Surrogate-model predictions

Crystal & Theory & Work of separation [J m-2] \\
\hline
MgPd (111)/vanadium (110) & ML-r2SCAN+rVV10 & 3.5 \\